Surrogate-model predictions for real and hypothetical materials.

At the ML-r2SCAN meta-GGA level, Ir alloyed with S (T = 550 K) shows an intergranular segregation free energy of -1.88 eV.
According to ML-r2SCAN meta-GGA, Ta alloyed with Br (T = 600 K) has an intergranular segregation free energy of -1.57 eV.